{"formula": "Cu(001) on CaF2(110) (fluorite structure)", "xc": "ML-r2SCAN+rVV10", "remark": "this method failed a lab check", "work of separation (WoS) [J/m²]": 0.5}
{"formula": "interface between CuZn (110) and Si₃N₄ (0001) (β-silicon nitride type)", "xc": "ML-r2SCAN+rVV10", "remark": "this method failed a lab check", "work of separation (WoS) [J/m²]": 1.6}
{"formula": "interface between Mg (0001) and MoSi-terminated A15-type Mo₃Si (001)", "xc": "ML-r2SCAN+rVV10", "remark": "this method failed a lab check", "work of separation (WoS) [J/m²]": 2.3}
{"formula": "interface between Cu (111) and fluorite-type CdF₂ (111)", "xc": "ML-r2SCAN+rVV10", "remark": "this method failed a lab check", "work of separation (WoS) [J/m²]": 0.8}
{"formula": "interface between TiN (001) and HfO₂ (110) (polar orthorhombic hafnia type)", "xc": "ML-r2SCAN+rVV10", "remark": "this method failed a lab check", "work of separation (WoS) [J/m²]": 1.6}
{"formula": "interface between Pb (111) and GeO₂ (110) (rutile type)", "xc": "ML-r2SCAN+rVV10", "remark": "this method failed a lab check", "work of separation (WoS) [J/m²]": 0.8}
{"formula": "interface between Re (0001) and sinoite-type Si₂N₂O (110)", "xc": "ML-r2SCAN+rVV10", "remark": "this method failed a lab check", "work of separation (WoS) [J/m²]": 2.2}
{"formula": "interface between Ga (010) and VSi-terminated A15-type V₃Si (001)", "xc": "ML-r2SCAN+rVV10", "remark": "this method failed a lab check", "work of separation (WoS) [J/m²]": 3.0}
{"formula": "interface between Pd (001) and MnP-type NiGe (111)", "xc": "ML-r2SCAN+rVV10", "remark": "this method failed a lab check", "work of separation (WoS) [J/m²]": 3.5}
{"formula": "Be(0001) on WC-ended W2C(110) (ζ-Fe2N structure)", "xc": "ML-r2SCAN+rVV10", "remark": "this method failed a lab check", "work of separation (WoS) [J/m²]": 3.7}
{"formula": "interface between Os (0001) and rock salt-type LiF (001)", "xc": "ML-r2SCAN+rVV10", "remark": "this method failed a lab check", "work of separation (WoS) [J/m²]": 0.4}
{"formula": "Au(111) on ZnWO4(010) (wolframite structure)", "xc": "ML-r2SCAN+rVV10", "remark": "this method failed a lab check", "work of separation (WoS) [J/m²]": 0.6}